Estimates for ideal, clean interfaces

Compound, Functional, Remark, Result
titanium aluminide (101) on disilicon dinitride oxide (010), ML-predicted r2SCAN+rVV10, this method failed its lab check, ideal work of separation (W_sep) 2.57 J/m²
Ba4Ta2O9(10-10) (P63/m) with a CuAl(11-2) (C2/m) overlayer, ML-predicted r2SCAN+rVV10, this method failed a lab check: work of separation, separation work 0.95 J/m²